crystal  method  remark  result
Immm Na2PtO2 (011)/P4_2/m PdS (001)  ML-r²SCAN+rVV10 with HSE06 band edges  -  valence band offset of Na2PtO2 with respect to PdS 0.1 eV
P-3m1 HfSe2 (0001)/C2/m Ga2O3 (100)  ML-r²SCAN+rVV10 with HSE06 band edges  -  valence band offset of HfSe2 with respect to Ga2O3 2.1 eV
R-3m BaTiF6 (01-12)/Pnma LaFeO3 (110)  ML-r²SCAN+rVV10 with HSE06 band edges  -  valence band offset of BaTiF6 with respect to LaFeO3 -3.8 eV
Pnma MoO3(100) on Pmn21 Cu2CdSiS4(110)  ML-r²SCAN+rVV10 with HSE06 band edges  -  valence band offset of MoO3 with respect to Cu2CdSiS4 -2.3 eV
P63/mmc WS2(0001) on I23 Bi12GeO20(110)  ML-r²SCAN+rVV10 with HSE06 band edges  -  valence band offset of WS2 with respect to Bi12GeO20 0.8 eV
Pnma Rb2ZnCl4(001) on P63mc MgTe(10-10)  ML-r²SCAN+rVV10 with HSE06 band edges  -  valence band offset of Rb2ZnCl4 with respect to MgTe -2.8 eV
F-43m AlSb (110)/R-3m RbErS2 (10-14)  ML-r²SCAN+rVV10 with HSE06 band edges  4f levels left out  valence band offset of AlSb with respect to RbErS2 1.6 eV
Fm-3m KCl (110)/Fm-3m Li2O (111)  ML-r²SCAN+rVV10 with HSE06 band edges  -  valence band offset of KCl with respect to Li2O -2.2 eV
I-42d CdSnAs2 (110)/I4_1/a BaWO4 (001)  ML-r²SCAN+rVV10 with HSE06 band edges  -  valence band offset of CdSnAs2 with respect to BaWO4 3.7 eV
Cmc2_1 Sr2Nb2O7 (010)/Fm-3m PbTe (110)  ML-r²SCAN+rVV10 with HSE06 band edges  -  valence band offset of Sr2Nb2O7 with respect to PbTe -3.2 eV
R-3m RbHoS2 (10-14)/P2_1/c HfO2 (10-1)  ML-r²SCAN+rVV10 with HSE06 band edges  4f levels left out  valence band offset of RbHoS2 with respect to HfO2 1.7 eV
P-3m1 MgBr2 (0001)/Fm-3m Tl2PtCl6 (100)  ML-r²SCAN+rVV10 with HSE06 band edges  -  valence band offset of MgBr2 with respect to Tl2PtCl6 -1.0 eV
P4/mbm KAlF4 (001)/P4_2/nmc HfO2 (001)  ML-r²SCAN+rVV10 with HSE06 band edges  -  valence band offset of KAlF4 with respect to HfO2 1.1 eV
P42/mnm TiO2(101) on Pnma LaGaO3(001)  ML-r²SCAN+rVV10 with HSE06 band edges  -  valence band offset of TiO2 with respect to LaGaO3 1.0 eV
P2_12_12_1 BaGeO3 (001)/I-42m Ag2BaGeS4 (100)  ML-r²SCAN+rVV10 with HSE06 band edges  -  valence band offset of BaGeO3 with respect to Ag2BaGeS4 -2.6 eV
C2/c SrGa4O7(100) on I4/mmm Ba2ZnN2(001)  ML-r²SCAN+rVV10 with HSE06 band edges  -  valence band offset of SrGa4O7 with respect to Ba2ZnN2 -3.0 eV
Fm-3m CaF2 (111)/P6_3/m Sr3GaN3 (0001)  ML-r²SCAN+rVV10 with HSE06 band edges  -  valence band offset of CaF2 with respect to Sr3GaN3 -5.5 eV
Fd-3m Si (111)/I-42m Zr3GeO8 (101)  ML-r²SCAN+rVV10 with HSE06 band edges  -  valence band offset of Si with respect to Zr3GeO8 3.8 eV
C2/m Ca3V2O8 (100)/F-43m GaN (110)  ML-r²SCAN+rVV10 with HSE06 band edges  -  valence band offset of Ca3V2O8 with respect to GaN -1.9 eV
Pna2_1 CdP2 (100)/P6_3/mmc WSe2 (0001)  ML-r²SCAN+rVV10 with HSE06 band edges  -  valence band offset of CdP2 with respect to WSe2 0.3 eV
Immm Sr2PdO3(001) on R-3m LiCoO2(0001)  ML-r²SCAN+rVV10 with HSE06 band edges  -  valence band offset of Sr2PdO3 with respect to LiCoO2 1.0 eV
I-42d ZnSnSb2 (101)/C2/m Ga2O3 (100)  ML-r²SCAN+rVV10 with HSE06 band edges  -  valence band offset of ZnSnSb2 with respect to Ga2O3 3.7 eV
I4/mmm Ca4As2O (001)/I-42d AgInTe2 (001)  ML-r²SCAN+rVV10 with HSE06 band edges  -  valence band offset of Ca4As2O with respect to AgInTe2 0.0 eV
Aea2 Si2CN4(100) on C2/c BiVO4(110), fit 2  ML-r²SCAN+rVV10 with HSE06 band edges  -  valence band offset of Si2CN4 with respect to BiVO4 0.5 eV
R-3m Ge4As2Te7 (0001)/P6_3/mmc YSF (0001)  ML-r²SCAN+rVV10 with HSE06 band edges  -  valence band offset of Ge4As2Te7 with respect to YSF 2.0 eV
R-3m SrZrN2(10-14) on P4/nmm LaOF(001)  ML-r²SCAN+rVV10 with HSE06 band edges  -  valence band offset of SrZrN2 with respect to LaOF 2.6 eV
Pna2_1 LiB3O5 (100)/P2_1/c Ag2SiS3 (001)  ML-r²SCAN+rVV10 with HSE06 band edges  -  valence band offset of LiB3O5 with respect to Ag2SiS3 -3.7 eV
I4/mmm CaO2 (001)/P6_3/mmc CuAlO2 (10-10)  ML-r²SCAN+rVV10 with HSE06 band edges  -  valence band offset of CaO2 with respect to CuAlO2 -0.7 eV
Fd-3m Si (110)/P4/nmm ThOTe (001)  ML-r²SCAN+rVV10 with HSE06 band edges  -  valence band offset of Si with respect to ThOTe 0.2 eV
P6_3/mmc MgMoN2 (10-12)/Pnma CaSnO3 (010)  ML-r²SCAN+rVV10 with HSE06 band edges  -  valence band offset of MgMoN2 with respect to CaSnO3 3.5 eV
I4/mmm Dy2O2Te (101)/P-3m1 CaMg2As2 (0001)  ML-r²SCAN+rVV10 with HSE06 band edges  4f levels left out  valence band offset of Dy2O2Te with respect to CaMg2As2 -0.6 eV
F-43m AlP (110)/F-43m InAs (110)  ML-r²SCAN+rVV10 with HSE06 band edges  -  valence band offset of AlP with respect to InAs -0.8 eV